# A fitted model's guesses for real and hypothetical materials

Task: estimate the ML-DFT-r2SCAN result for a single zinc impurity atom in Pt.
Answer: enthalpy of solution from the pure element -1.6 eV